Approximate values from a learned model for materials that may not exist (not calculations).

ML-hybrid DFT (HSE06) run on Bi12Pd5Br5Cl18 [P-3c1] finished: predicted band gap = 0.00 eV